{"formula": "amorphous (In₂O₃)₀.₄₇₁(ZnO)₀.₂₇₉(SnO₂)₀.₂₅", "xc": "ML-r2SCAN meta-GGA", "remark": "a learned potential made the glass", "static k value": 15.7}
{"formula": "rhodium(III) oxide(II)", "case": "N_O, under the most favorable growth conditions for the defect", "xc": "ML-r2SCAN with HSE06 band edges", "remark": "further charges may be stable", "formation energy with the Fermi level at midgap [eV]": 1.79}